Surrogate-model predictions

With surrogate r2SCAN+rVV10, we obtain for I4/mmm VNi3(101) on Im-3m Na(110) a work of separation of 1.73 J/m².
With surrogate r2SCAN+rVV10, we obtain for K(110) deposited on baddeleyite-type HfO2(111) (remark: this method failed a lab check: a work of adhesion's change between two substrates) a work of separation of 0.6 J/m².
Calculations on P42/mnm TiO2(110) on P63/mmc LiO(10-12) with surrogate r2SCAN+rVV10 yield a work of separation of 0.73 J/m².
Calculations on a Fdd2 PdF4(110)/P63/mmc WSe2(0001) junction with surrogate r2SCAN+rVV10 yield a work of separation of 0.54 J/m².
With surrogate r2SCAN+rVV10, we obtain for Pmmn Cu3Ge(100) on P42/mnm IrO2(101) a work of separation of 2.46 J/m².
With surrogate r2SCAN+rVV10, we obtain for a P63/mmc Ta4AlC3(0001)/Pa-3 CuS2(110) junction a work of separation of 4.34 J/m².
Calculations on Sc(0001) on TiC(001) (rock salt structure) with surrogate r2SCAN+rVV10 (remark: this method has passed no lab check, and failed one on pairs that react) yield a work of separation of 3.16 J/m².
With surrogate r2SCAN+rVV10, we obtain for a P6/mmm YbSi2(11-20)/Cmcm ScSi(010) junction a work of separation of 1.96 J/m².
With surrogate r2SCAN+rVV10, we obtain for a R-3m MoB2(01-12)/Im-3m Fe(100) junction a work of separation of 3.87 J/m².
Calculations on a Cmcm CaAg(001)/P63/mmc Ti3Al(0001) junction with surrogate r2SCAN+rVV10 yield a work of separation of 2.15 J/m².
With surrogate r2SCAN+rVV10, we obtain for a Cmc21 MoP2(111)/Pm-3m RuAl(100) junction a work of separation of 5.04 J/m².
Calculations on an I4/mmm VNi3(101)/C2/c NdNbO4(010) junction with surrogate r2SCAN+rVV10 (remark: this method failed a lab check: work of separation) yield a work of separation of 2.07 J/m².
Calculations on Fm-3m LiCl(100) on R-3m AgScO2(0001) with surrogate r2SCAN+rVV10 yield a work of separation of 0.56 J/m².
Calculations on a Pnma La2TiO5(001)/R-3m NaInSe2(01-12) junction with surrogate r2SCAN+rVV10 yield a work of separation of 0.63 J/m².
Calculations on I4/mcm Cr5B3(101) on Pna21 MgGeN2(010) with surrogate r2SCAN+rVV10 (remark: this method failed a lab check: work of separation) yield a work of separation of 3.29 J/m².
With surrogate r2SCAN+rVV10, we obtain for a R-3m Bi(01-12)/F-43m GaP(110) junction (remark: this method failed a lab check: work of separation) a work of separation of 0.71 J/m².
Calculations on a Fm-3m TiN(100)/Immm Li2PdO2(001) junction with surrogate r2SCAN+rVV10 (remark: this method failed a lab check: work of separation) yield a work of separation of 1.53 J/m².
Calculations on a Pnnm RuP2(010)/R-3 MgTiO3(0001) junction with surrogate r2SCAN+rVV10 yield a work of separation of 0.48 J/m².
Calculations on Bi(0001) deposited on Si-terminated RuSi(111) with surrogate r2SCAN+rVV10 (remark: this method has passed no lab check, and failed one on pairs that react) yield a work of separation of 0.87 J/m².
With surrogate r2SCAN+rVV10, we obtain for Pm-3m SrTl(100) on Pbam PbZrO3(001) (remark: this method failed a lab check: work of separation) a work of separation of 2.05 J/m².
Calculations on Pnma SrRuO3(010) on Cmc21 Rb2Se3(010) with surrogate r2SCAN+rVV10 (remark: this method failed a lab check: work of separation) yield a work of separation of 1.1 J/m².
Calculations on an Im-3m Li(111)/Im-3m Na(110) junction with surrogate r2SCAN+rVV10 yield a work of separation of 0.61 J/m².
With surrogate r2SCAN+rVV10, we obtain for Pm-3m MgAg(110) on Pnma Sb2Se3(100) (remark: this method failed a lab check: work of separation) a work of separation of 0.95 J/m².
With surrogate r2SCAN+rVV10, we obtain for a Pnma Pt2Ge3(100)/P-3m1 CaI2(0001) junction (remark: this method failed a lab check: work of separation) a work of separation of 0.29 J/m².
With surrogate r2SCAN+rVV10, we obtain for Li(110) deposited on rutile-type TiO2(110) (remark: this method failed a lab check: a work of adhesion's change between two substrates) a work of separation of 2.45 J/m².
With surrogate r2SCAN+rVV10, we obtain for a Fm-3m Ac(111)/Cmmm Nb5B6(010) junction a work of separation of 2.89 J/m².
With surrogate r2SCAN+rVV10, we obtain for an I4/m Nb5Te4(100)/Fm-3m Pt(111) junction a work of separation of 2.2 J/m².
With surrogate r2SCAN+rVV10, we obtain for an Im-3m Fe(110)/Pmn21 Cu2HgSiS4(010) junction (remark: this method failed a lab check: work of separation) a work of separation of 1.97 J/m².
With surrogate r2SCAN+rVV10, we obtain for an I4/mmm Ba2ZrS4(001)/P4/nmm CaHCl(001) junction a work of separation of 0.24 J/m².
With surrogate r2SCAN+rVV10, we obtain for a Pm-3m HfRu(110)/P-3m1 Sm2O2S(0001) junction (remark: this method failed a lab check: work of separation) a work of separation of 2.18 J/m².
Calculations on a Fd-3m LaRu2(111)/F-43m InSb(100) junction with surrogate r2SCAN+rVV10 (remark: this method failed a lab check: work of separation) yield a work of separation of 2.42 J/m².
Calculations on a Pm-3m TbMg(110)/Fm-3m KH(110) junction with surrogate r2SCAN+rVV10 (remark: this method failed a lab check: work of separation) yield a work of separation of 0.84 J/m².